Machine-learning estimates for known or invented materials:

tetragonal Hf$_{2}$Ta$_{2}$CoP$_{3}$ [I4/mmm]; ML-r2SCAN meta-GGA; largest sphere-integrated spin magnetisation: 0.82 μ_B
orthorhombic ScFe$_{2}$Bi$_{3}$Se$_{8}$ [Pbca]; ML-r2SCAN meta-GGA; largest sphere-integrated spin magnetisation: 3.42 μ_B
FeIr4Ga5 [P4/mmm]; ML-r2SCAN meta-GGA; largest sphere-integrated spin magnetisation: 2.15 μ_B
monoclinic SrTaCu$_{7}$AtO$_{14}$ [Pm]; ML-r2SCAN+U; largest sphere-integrated spin magnetisation: 0.69 μ_B
monoclinic Mn$_{3}$AlNiP$_{4}$O$_{16}$ [C2/c]; ML-r2SCAN+U; largest sphere-integrated spin magnetisation: 4.21 μ_B
MnPd4Ni2 [P1]; ML-r2SCAN meta-GGA; largest sphere-integrated spin magnetisation: 4.06 μ_B
monoclinic Ti$_{9}$CdFe$_{7}$N$_{15}$ [P2$_{1}$/m]; ML-r2SCAN meta-GGA; largest sphere-integrated spin magnetisation: 2.82 μ_B
monoclinic Sr$_{2}$NbVO$_{6}$ [C2/m]; ML-r2SCAN+U; largest sphere-integrated spin magnetisation: 1.43 μ_B